Estimates, from a fitted model

For each compound: ML-estimated formation enthalpy [eV per atom]; ML-estimated melting point T_m [K]; ML-estimated characteristic Debye temperature [K]; ML-estimated volume per atom [Å³/atom]; ML-estimated thermal conductivity λ [W/(m K)]
Ca2FeCl5O5 | -1.65 721 260 19.1 2.0
TmSH | -1.68 1837 370 14.9 5.0
Si2Ru | -0.50 1839 600 13.8 17
Mg-Sn compound Mg5Sn3 | -0.23 983 310 26 5.1
TlAg3O2 (thallium silver oxide) | -0.32 826 140 17.8 0.9
LaAgO2 (lanthanum silver oxide) (space group P6_3/mmc, #194) | -2.41 1951 250 19.2 4.6
SbO | -1.20 1057 250 18.1 3.5
Ge2Br (space group I4/mmm, #139) | -0.31 674 200 26 2.5
dititanium carbide (Ti2C) | -0.76 2515 580 13.2 35
Sn5Se2 (tin selenide) | -0.26 702 180 28 9
Ni2TiSi (nickel titanium silicide) | -0.66 1796 370 12.1 11
SrMg2H6 (strontium magnesium hydride) | -0.39 1029 520 11.4 4.1
La4B3 (lanthanum boride) | -0.31 1327 230 24 6.0
Cs2KCeCl6 (cesium potassium cerium chloride) | -2.48 1054 170 36 0.72
Bi2BaO4 | -1.80 1151 180 19.1 1.6
Yb2NiIrO6 (ytterbium nickel iridium oxide) | -2.30 1772 360 11.1 4.1
FeAg2SnSe4 (iron silver tin selenide) | -0.31 978 180 26 0.72
ZnLi2Br2O | -1.78 883 240 18.9 1.4
BiSr3PO3 | -2.37 1615 260 22 1.2
FeLu2H7CNO8 | -1.71 894 380 9.3 1.6
molybdenum dinitride (MoN2) | -0.25 1893 740 9.7 56
LaMgO3 (lanthanum magnesium oxide) (space group Pnma, #62) | -3.31 2242 490 12.2 6.7
Na2P2O4 | -2.23 822 390 13.8 3.1
NbAl2 (space group P63/mmc) | -0.41 1963 530 16.0 22
OsPbO4 (osmium lead oxide) | -1.15 1162 250 13.7 2.2
Ca-Co compound Ca5Co2 | -0.01 824 230 31 1.7
Rb4ZnBr6 (rubidium zinc bromide) | -1.85 794 130 36 0.59
PNd3 | -0.82 1610 200 28 5.0
Nb4As (niobium arsenide) (space group Cmce, #64) | -0.37 2057 350 17.3 10
Co0.1W0.9C1.007 (cobalt tungsten carbide) | -0.15 2814 580 10.3 28
Rb2PdBr4 | -1.41 738 130 37 1.0
Ti2Co2C3 (titanium cobalt carbide) | -0.48 1972 630 9.9 14